Estimated by a model fitted to DFT

{"formula": "4H-SiC", "sg": "P63mc", "case": "C_Si-Cl_Si pair", "xc": "surrogate HSE06", "binding energy (positive if they attract) (C_Si(0) + Cl_Si(-2) → C_Si–Cl_Si(-2)) [eV]": 0.77}
{"formula": "wurtzite GaN", "sg": "P63mc", "case": "Fe on Ga's site next to Y on Ga's site", "xc": "ML-HSE06", "complex binding energy, Fe_Ga(-1) + Y_Ga(0) → Fe_Ga–Y_Ga(-1) [eV]": 0.13}
{"formula": "wurtzite AlN", "case": "Hf_Al-Mo_Al complex", "xc": "ML-predicted HSE06", "charge-conserving binding energy for Hf_Al(+1) + Mo_Al(+2) → Hf_Al–Mo_Al(+3) [eV]": -0.95}
{"formula": "ZnTe", "sg": "F-43m", "case": "first-neighbour pair formed by Al occupying one Zn site and one S atom in place of a host Te atom", "xc": "estimated HSE06", "charge-neutral pair binding energy [eV]": 0.17}
{"formula": "MgO", "sg": "Fm-3m", "case": "S_O substitutional defect next to Re at a site normally held by Mg", "xc": "ML-HSE06", "complex binding energy for total charge -1 [eV]": 0.75}
{"formula": "romarchite (SnO)", "case": "C substituting for O directly beside the O monovacancy", "xc": "ML-HSE06", "defect-pair binding energy for C_O(+4) + v_O(0) → C_O–v_O(+4) [eV]": 1.01}
{"formula": "alpha-quartz GeO2", "sg": "P3121", "case": "Sn on Ge's site next to Y on Ge's site", "xc": "ML-HSE06", "pair binding energy at total charge -1 [eV]": -0.05}
{"formula": "bixbyite In2O3", "case": "Li_In-H_i pair", "xc": "surrogate HSE06", "binding energy (positive if they attract) (between neutral defects) [eV]": 2.79}
{"formula": "α-quartz SiO2", "case": "Ba_Si-Mg_Si complex", "xc": "surrogate HSE06", "association energy for Ba_Si(0) + Mg_Si(-1) → Ba_Si–Mg_Si(-1) [eV]": 3.45}
{"formula": "polar orthorhombic HfO2", "case": "vacant O site beside an Ag_Hf substitution", "xc": "ML-predicted HSE06", "binding energy (positive if they attract) (Ag_Hf(-3) + v_O(-1) → Ag_Hf–v_O(-4)) [eV]": 0.73}
{"formula": "C", "sg": "Fd-3m", "case": "magnesium in place of one carbon atom next to interstitial copper", "xc": "surrogate HSE06", "binding energy in the neutral charge state [eV]": 4.75}
{"formula": "β-Si3N4", "case": "Sr on Si's site next to a vacancy of Si", "xc": "estimated HSE06", "neutral binding energy [eV]": 3.78}
{"formula": "rhombohedral LaAlO3", "case": "nearest-neighbour pair of Si substituting for La and substitutional Ca on the La site", "xc": "estimated HSE06", "defect-pair binding energy for Ca_La(+1) + Si_La(+2) → Ca_La–Si_La(+3) [eV]": 0.29}
{"formula": "2H-WSe2", "case": "lanthanum at a tungsten site next to titanium on the tungsten site", "xc": "ML-predicted HSE06", "binding energy for La_W(0) + Ti_W(-1) → La_W–Ti_W(-1) [eV]": 0.75}
{"formula": "silicon", "case": "extra Be atom between lattice sites and the Cr interstitial on neighbouring sites", "xc": "surrogate HSE06", "complex binding energy with E_F at mid-gap [eV]": 0.85}
{"formula": "cubic Sc2O3", "case": "Y at a site normally held by Sc paired with Te occupying one O site at nearest-neighbour distance", "xc": "surrogate HSE06", "binding energy for Te_O(+4) + Y_Sc(0) → Te_O–Y_Sc(+4) [eV]": 0.38}
{"formula": "rutile SnO2", "case": "nearest-neighbor pair of a Be atom at an interstitial site and substitutional N on the O sublattice", "xc": "ML-estimated HSE06", "binding energy (attraction positive) for N_O(+4) + Be_i(+2) → N_O–Be_i(+6) [eV]": -2.1}
{"formula": "wurtzite ZnO", "sg": "P63mc", "case": "1NN complex of Si on the Zn sublattice with B occupying one Zn site", "xc": "ML-estimated HSE06", "neutral complex dissociation energy [eV]": -0.72}
{"formula": "theta-Al2O3", "case": "complex of one Na atom in an interstitial position and an interstitial F atom at nearest-neighbour separation", "xc": "ML-HSE06", "binding energy in the neutral charge state [eV]": 6}
{"formula": "crystalline InGaZnO4, with Ga and Zn ordered in rows", "case": "complex of an As atom occupying a Ga site and Ti at an In site", "xc": "ML-estimated HSE06", "complex binding energy for total charge +3 [eV]": -0.48}
{"formula": "zinc-blende InP", "case": "nearest-neighbor pair of a hydrogen atom at an interstitial site and sodium on the indium site", "xc": "ML-HSE06", "binding energy (positive if they attract) (Na_In(-1) + H_i(+1) → Na_In–H_i(0)) [eV]": 1.08}
{"formula": "hafnon, HfSiO4", "case": "one Si atom in an interstitial position adjacent to In at a site normally held by Si", "xc": "estimated HSE06", "fixed-charge binding energy for In_Si(-1) + Si_i(+4) → In_Si–Si_i(+3) [eV]": 2.47}
{"formula": "germanium", "case": "substitutional Se on the Ge site and one Sb atom in place of a host Ge atom on neighbouring sites", "xc": "estimated HSE06", "stabilization energy of the pair in Sb_Ge(+1) + Se_Ge(+2) → Sb_Ge–Se_Ge(+3) [eV]": -0.73}
{"formula": "wurtzite BeO", "sg": "P63mc", "case": "complex of Na replacing a Be atom and Zn on the Be site", "xc": "ML-HSE06", "neutral complex dissociation energy [eV]": 1.07}